Estimates from a network trained on simulations for possibly hypothetical materials (not simulated directly).

With ML-r2SCAN meta-GGA, we obtain for ZrRh₂Cd (Amm2) a Debye temperature of 310 K.
Calculations on Ca₂MgCrN₄ (I4̄) with ML-r2SCAN+rVV10 yield a minimum lattice thermal conductivity of 1.3 W/(m K).
Calculations on Y2Co3AuSi4 (P21/c) with ML-r2SCAN meta-GGA yield an interband ε2 (1 eV) of 31.
With ML-r2SCAN + spin-orbit coupling, we obtain for CaPb₂O₂Cl₂ (C2/m) a conduction spin splitting of 0 meV.